Values estimated by a neural network (not first-principles results).

ML-r2SCAN+rVV10 run on Cu3Au(111) contact to WSSe monolayer (Se side down) finished: unrelaxed work of separation = 0.65 J/m²
ML-r2SCAN+rVV10 with HSE06 band edges run on trigonal ZrSe2(0001)/orthorhombic SrV2O6(001), coincidence cell 2 finished: valence offset (film less substrate) = 2.21 eV
ML-r2SCAN+rVV10 run on NaLaSc24Co10Sb4 [Pmma], (011) surface finished: surface energy = 1.33 J/m²
ML-DFT-r2SCAN run on orthorhombic LiSGaO [Pnma], (201)-oriented surface, from the bulk band edges finished: ionization potential = 6.54 eV
ML-DFT-r2SCAN run on Rb2KMg2H7 [I4/mmm], (103) surface finished: surface energy = 0.40 J/m²
ML-DFT-r2SCAN run on Ce6Mg2Ag [Immm] finished: formation energy = -0.01 eV per atom
ML-r2SCAN with HSE06 band edges run on SrZr4(PO4)6 [R-3], Cu on O's site (remark: further charges may be stable) finished: transition level above valence band (+1/0) = 3.87 eV
ML-DFT-r2SCAN run on monoclinic Fe2SiSe3 [Cc] finished: electronic permittivity = 10.8
ML-r2SCAN+rVV10 with HSE06 band edges run on ZrGeTe4 [Cmc21], N on Te's site (remark: further charges may be stable) finished: transition level above valence band (0/-1) = 0.04 eV
ML-r2SCAN+rVV10 with HSE06 band edges run on cubic AgBr(100)/tetragonal Ba3TiS5(001) finished: valence offset (film less substrate) = -0.73 eV
ML-r2SCAN on a learned potential's paths run on cubic HfN [Fm-3m], N vacancy migration, path: the easiest finished: migration barrier = 3.29 eV
ML-HSE06 + SOC run on junction between CdTe and Cd0.25Mg0.75Se0.25Te0.75 grown on CdTe(001) (remark: this method failed a lab check) finished: electron barrier from the first layer into the second = 0.47 eV
ML-DFT-r2SCAN run on tetragonal LaIrW3O12 [I-42d] finished: predicted band gap = 2.20 eV
ML-DFT-r2SCAN run on orthorhombic Ce2YN3 [Immm], (101)-oriented surface finished: surface energy = 1.42 J/m²
ML-r2SCAN+rVV10 with HSE06 band edges run on rhombohedral BiScTe3 [R3m], Pb_Bi (remark: further charges may be stable) finished: transition level above valence band (0/-1) = 0.00 eV
ML-r2SCAN+rVV10 on a learned potential's paths run on orthorhombic Na2AuSb [Cmcm], diffusion of interstitial Na, ion charge: 1, path: the easiest finished: migration barrier = 0.18 eV